# Properties predicted by machine learning for possibly hypothetical materials

## hexagonal SrZr$_{2}$O$_{5}$ (space group P6$_{3}$)
ML-r2SCAN results
remark: without LO-TO splitting
highest phonon wavenumber at q = 0 (without LO–TO splitting): 756 cm⁻¹

## monoclinic CsVO(SO$_{4}$)$_{2}$ (space group P2$_{1}$/c)
ML-r2SCAN results
remark: without LO-TO splitting
highest phonon wavenumber at q = 0 (without LO–TO splitting): 1332 cm⁻¹